Calculated results with some random noise added

[approximate HSE06] monoclinic ZrO2, V_O-V_Zr complex (remark: v_Zr can rearrange into a lower defect): binding energy (positive if they attract) (v_O(+1) + v_Zr(-4) → v_O–v_Zr(-3)) = 1.27 eV
[approximate HSE06] 4H-SiC, complex of arsenic substituting for silicon and germanium in place of one silicon atom: binding energy of the neutral pair = 0.21 eV